K2Zr9As2O21 (space group P-3m1), at 300 K by ML-r²SCAN -> isotopically pure lattice thermal conductivity 2.75 W m-1 K-1
La5Si3 deposited on AlN(0001) by ML-r2SCAN with HSE06 band edges (remark: this method failed a lab check) -> n-SBH 2.08 eV
Si0.66Sc0.24Al0.1O1.198N0.421 glass by ML-HSE06 (remark: a learned potential made the glass) -> estimated band gap including tail states 4.39 eV
Ca2Ti3SiN4O4 (space group Pbcn), migration of the calcium vacancy, ion charge: 2, path: the easiest by ML-r2SCAN on a learned potential's paths -> migration energy barrier 1.25 eV
Cs2GdScSe4(0001) surface (space group P3) by ML-r2SCAN+rVV10 -> ionization potential 1.84 eV
SrCaCuAl(11-23) surface (space group R3m) by ML-r²SCAN -> WF 2.89 eV
K2VPuO6 (space group I4/mmm) by ML-r²SCAN -> effective mass of electrons 2.9 m0
Sn24Ge15Te61 glass by ML-r2SCAN with HSE06's shift (remark: a learned potential made the glass; this method failed a lab check) -> estimated Tauc band gap 0.33 eV
MgAl2S4 (space group R-3m), silicon atom occupying an aluminum lattice site, in the growth that favours it most by ML-r2SCAN+rVV10 with HSE06 band edges (remark: further charges may be stable) -> formation energy ΔE_f with the Fermi level at the center of the bandgap 0.82 eV
Nb3Zr on an a-SiO2 substrate by ML-r²SCAN (remark: a learned potential made the glass) -> work per unit area to separate the interface without relaxation 2.57 J/m^2
Ba5Hf2N6 (space group P-1) by ML-r²SCAN -> compression modulus 64 GPa
Y4Se7Te (space group P1) by ML-r²SCAN -> effective mass of electrons 0.260 m0
K0.66Si0.34O0.76N0.167 glass by ML-r2SCAN with HSE06's shift (remark: a learned potential made the glass; this method failed a lab check) -> estimated Tauc band gap 3.82 eV
73.6SiO2·9.9Al2O3·9.9MgO·6.6TiO2 glass by an ML model of a learned potential -> density 2.34 g/cc
GaN with an a-Sc0.6Sr0.4O0.79N0.34 overlayer by ML-r2SCAN with hybrid band edges (remark: a learned potential made the glass; this method failed a lab check) -> conduction band offset (barrier for electrons) 1.10 eV
Li3VTe2Se2 (space group Cmm2) by ML-r2SCAN+rVV10 -> compression modulus 15.7 GPa
44Nb2O5·28La2O3·28Lu2O3 glass by ML-r2SCAN+rVV10 (remark: a learned potential made the glass) -> density 6.31 g/cc
bilayer ThTeS by ML-r2SCAN+rVV10 (remark: this method failed a lab check) -> ideal work of separation 0.308 J/m^2
La3RuON4(100) surface (space group P4/mbm) by ML-r2SCAN+rVV10 -> surface energy 1.27 J/m^2
Li3Y4AgSe8 (space group R-3m) by ML-G0W0 with spin-orbit coupling -> estimated energy band gap 2.60 eV
Ir6ZnGa5 (space group Immm) by ML-r²SCAN -> G 95 GPa
Mg3Au4In7(110) surface (space group Imm2) by ML-r²SCAN -> WF 4.04 eV
ZnS0.4375Se0.5625/Hg0.1875Cd0.125Mg0.6875Se on InAs(110) by ML-HSE06 + SOC (remark: this method failed a lab check) -> valence band lineup (ZnS0.4375Se0.5625 measured from Hg0.1875Cd0.125Mg0.6875Se) 0.48 eV
Nb2SiO7 (space group P2) by ML-r²SCAN -> hole mass 4.1 m0
GaN with an a-Be0.9In0.1O1.05 overlayer by ML-r2SCAN with hybrid band edges (remark: a learned potential made the glass; this method failed a lab check) -> conduction band offset (barrier for electrons) 1.50 eV
KNa3Ga4S6 (space group R3m) by ML-r2SCAN+rVV10 -> hole mass 0.83 m0
amorphous P0.8Zr0.2O1.6 on GaN by ML-r2SCAN with hybrid band edges (remark: a learned potential made the glass; this method failed a lab check) -> conduction band offset (barrier for electrons) 3.97 eV
Ga2Ge2SbRuO10 (space group Pmmm) by ML-r2SCANh (remark: without LO-TO splitting) -> maximum zone-center phonon frequency (no LO-TO splitting) 869 cm⁻¹
KLaS2(0001) surface (space group R-3m) by ML-r²SCAN -> surface energy 0.46 J/m^2
YWN3 (space group C2/c) by ML-r2SCAN, without spin-orbit coupling, over all directions -> effective mass of electrons 1.79 m0
C49 ZrSi2(010)/hexagonal AlN(11-20) interface, fit 3 by ML-r2SCAN+rVV10 with HSE06 band edges (remark: this method failed a lab check) -> n-SBH 2.29 eV
monoclinic TaSe3(10-1)/cubic AlAs(110) interface by ML-r2SCAN+rVV10 with HSE06 band edges (remark: this method failed a lab check) -> n-SBH 1.08 eV